Estimates, from a fitted model

Columns: ML-estimated band gap [eV]; ML-estimated Debye temperature [K]; ML-estimated bulk modulus [GPa]
Na2ZnGeSe4, 2.4 210 28.6
Sr2GdAlSe5, 2.6 230 45.8
Sr<sub>2</sub>Y<sub>2</sub>FeC<sub>8</sub>N<sub>15</sub>, 2.8 403 73
Ba2BrF3, 7.6 251 50.1
K<sub>3</sub>BaGeO<sub>8</sub>, 4.3 287 41.6
ScI3, 2.8 134 13.9
Bi<sub>2</sub>S<sub>0.05</sub>Se<sub>2.95</sub>, 0.40 177 39.9
V<sub>2</sub>CoP<sub>1.9</sub>As<sub>0.1</sub>O<sub>10</sub> (space group P2<sub>1</sub>/c), 2.0 525 84
Mo0.99V0.01Se2, 1.4 252 45.3
Ca2CdWO6, 3.5 415 137
BHS<sub>2</sub>, 4.3 288 15.6
Cu0.8Zn0.2F2, 3.8 373 80
Pb<sub>0.6</sub>Ni<sub>0.4</sub>SbO<sub>2</sub>Cl, 2.6 225 45.6
Si<sub>2</sub>Se<sub>2.4</sub>Te<sub>0.6</sub> (space group P-31c), 2.2 161 17.2
O<sub>11</sub>P<sub>2</sub>SrV<sub>2</sub>, 2.4 507 82
Zn<sub>0.09</sub>Mn<sub>0.91</sub>H<sub>2</sub>S<sub>2</sub>O<sub>8</sub>, 6.2 381 38.5
Li<sub>3</sub>SmBi<sub>3</sub>PS<sub>10</sub>, 1.5 232 40.0
Ba<sub>1.97</sub>Ca<sub>0.03</sub>NiWO<sub>6</sub>, 3.2 409 147
RbCa<sub>0.98</sub>Lu<sub>0.02</sub>Cl<sub>3</sub>, 7.8 229 23.7
GaBiSe<sub>2</sub>O, 1.2 197 48.0
Sr<sub>2</sub>Ni<sub>0.21</sub>Zn<sub>0.79</sub>TeO<sub>6</sub>, 4.1 387 138
Na<sub>0.75</sub>Rb<sub>2.25</sub>Nb<sub>9</sub>W<sub>4</sub>O<sub>32</sub>, 2.4 420 147